Q: What does ML-HSE06 with spin–orbit coupling give for the Si0.125Ge0.78125Sn0.09375/Si0.875Ge0.125 heterojunction on Si(001) (remark: this method failed a lab check)?
A: The electron barrier from the first layer into the second is -0.20 eV.

Task: estimate the ML-r²SCAN with HSE06 band edges result for the Ta2B/α-Ga2O3 (0001) interface (remark: this method failed a lab check).
Answer: electron barrier 0.13 eV

Q: What does ML-r2SCAN give for OsSc in contact with amorphous HfO2 (remark: a learned potential made the glass; this method failed a lab check)?
A: The effective work function is 3.47 eV.

Task: estimate the ML-r²SCAN+U result for LuCa2AsO6 [P21/m].
Answer: hole mass 2.53 m_e

Task: estimate the ML-DD-RSH-CAM result for a tin dopant on a sulfur site (Sn_S) in PS3 [P21/m] (remark: further charges may be stable).
Answer: transition level above valence band (+1/0) 1.24 eV

Q: What does ML-r²SCAN+rVV10 give for TiCo3S5 [P-6m2]?
A: The predicted band gap is 0.00 eV.

Q: What does ML-r2SCAN give for Ca4LaMg4Zn3Ag7 [P4mm]?
A: The plasma frequency is 4.58 eV.

Task: estimate the ML-r²SCAN+rVV10 result for melt-quenched amorphous tantalum silicon lanthanum oxynitride (Ta0.73Si0.2La0.07O1.997N0.222) (remark: a learned potential made the glass).
Answer: density 6.78 g/cm³

Task: estimate the ML-HSE06 with spin–orbit coupling result for the Ge0.875Sn0.125/Si0.375Ge0.625 heterojunction on Si(001) (remark: this method failed a lab check).
Answer: hole barrier from the first layer into the second 0.66 eV

Q: What does ML-r²SCAN with HSE06 band edges give for the MoRh3/Ge (001) interface (remark: this method failed a lab check)?
A: The electron barrier is 0.62 eV.

Q: What does ML-r2SCAN give for a-SiO2/(Ba,Ho)Ox/a-HfO2 (Ba:Ho = 75:25 in the interlayer) (remark: a learned potential made the glass; this method failed a lab check; the HfO2 is largely crystalline)?
A: The threshold shift is -1.149 V.

Q: What does ML-r²SCAN+rVV10 with HSE06 band edges give for a zinc dopant on a sodium site (Zn_Na) in Na3Sb [Fm-3m] (in the growth regime where the defect forms most readily) (remark: further charges may be stable)?
A: The formation energy with Fermi level in mid gap is 0.63 eV.

Task: estimate the ML-r²SCAN+rVV10 result for a (100)-oriented surface of Ca3GeSe3S [P21].
Answer: surface energy 0.51 J/m2

Q: What does ML-r²SCAN+rVV10 with HSE06 band edges give for monolayer MoSSe (Se side down) on ZrSiS (remark: this method failed a lab check)?
A: The electron barrier is 1.25 eV.

Q: What does ML-r2SCAN give for a (100)-oriented surface of Al3CuNi [P2/m]?
A: The work function is 4.52 eV.

Q: What does ML-r²SCAN with HSE06 band edges give for the Zr2Si/InGaP2 (001) interface (remark: this method failed a lab check)?
A: The electron barrier is 0.75 eV.

Task: estimate the ML-r²SCAN+rVV10 result for Ag(111) on LiGaO2(100) (β-NaFeO2 structure) (remark: this method failed a lab check).
Answer: work of separation 1.28 J/m²

Q: What does ML-r2SCAN give for a dilute Mn solute in Ru [P63/mmc]?
A: The heat of solution from its element is 0.14 eV.

Task: estimate the ML-r2SCAN result for Cu3Ga3In2 [Immm].
Answer: predicted band gap 0.00 eV

Task: estimate the ML-r²SCAN with HSE06 band edges result for a nitrogen dopant on a sulfur site (N_S) in Pd2InP4S6 [Pbca] (remark: further charges may be stable).
Answer: transition level above valence band (0/-1) 0.54 eV

Q: What does ML-r²SCAN+rVV10 with HSE06 band edges give for Cr3C2 (001)/CaMnO3 (010) (remark: this method failed a lab check)?
A: The electron barrier is -0.18 eV.

Q: What does ML-r2SCAN give for melt-quenched amorphous N0.38Cu0.26Mg0.2Ti0.16 (remark: a learned potential made the glass; the modulus is about 15% above a fully relaxed glass's)?
A: The Young's modulus is 112 GPa.

Q: What does an ML model of the study of a defect (r²SCAN, against HSE06's band edges) give for interstitial Ni in AgCuGaAlTe4 [I-4] (remark: further charges may be stable)?
A: The defect's formation energy in mid-gap, under the growth that favours it is 1.60 eV.

Task: estimate the ML-r²SCAN+U result for Ca3WO6 [Pnma].
Answer: bulk modulus 124 GPa